A machine-learned model estimated all of the following values to approximate the stated functional; they are not calculations or measurements. Some random noise has been added.

The ML-r2SCAN+rVV10 number for the work of separation (relaxed separated slabs minus the joined interface, per unit area, with the impurity on its preferred side) of Zn (0001) in contact with Ti-terminated 211 MAX-type Ti₂AlC (0001) across an interface containing O at a coverage of 0.44 ML (remark: this method has passed no lab check, and failed one on pairs that react) is 1.10 J/m².
Here the binding energy (positive if they attract) (between neutral defects) for the Li_i-B_i complex in zinc-blende AlAs (#216) is given by ML-HSE06 as 1.2 eV.
For a system consisting of Y on Al's site next to interstitial Na in wurtzite AlN (P63mc), the ML-HSE06 binding energy Eb for neutral pair from neutral constituents (energy cost of separating the pair) is 0.79 eV.
The ML-HSE06 value of the E_bind (isolated defects minus complex) for neutral defects for interstitial Cr next to interstitial S in diamond-cubic Ge (Fd-3m) is 1.71 eV.
The binding energy (separated minus paired, all defects neutral) for one Ru atom adsorbed on the sheet and a single Sn atom replacing Mo in adjacent positions in the 1L MoSe₂ lattice, according to ML-HSE06, is 2.3 eV.
Note on the Gd₃Si₅ (AlB2 type with ordered vacancies)/Si (110) interface with substitutional Sb on the Si site (remark: an idealized interface): best-site segregation energy with ML-r2SCAN is about -1.0 eV.
The entry for the complex formed when an extra Al atom between lattice sites joins a vacancy decorated with three Be on adjacent substitutional sites in Si (remark: all defects neutral) records the ML-HSE06 incremental interstitial binding energy as 3.6 eV.
